Machine-learning estimates, not calculations

| compound | functional | work of separation [J/m²] |
|---|---|---|
| cubic Nb₃Pt(111) with a CsCl-type HoRh(111) overlayer | estimated r2SCAN+rVV10 | 4.19 |